Learned estimates of DFT results (not first-principles results).

K6Li4Pb5Cl20 [P-31m] / ML-r²SCAN / electron effective mass m* 0.97 m_e
C12H12CdI2N2O2 [P-1] / ML-r²SCAN+rVV10 / electron effective mass m* 6.0 m_e
KGdMo2O8 [I-4] / ML-r²SCAN / electron effective mass m* 2.40 m_e
monoclinic LaPO4 / ML-r²SCAN / electron effective mass m* 19.8 m_e